Surrogate-model predictions (not first-principles results):

[ML-r2SCAN] Rh6CuSi4 (P-6m2, No. 187): bulk modulus = 232 GPa
[ML-RPBE] MnFeIrS4 (Imma), (101) surface: adsorption energy of OH by RPBE = 0.0 eV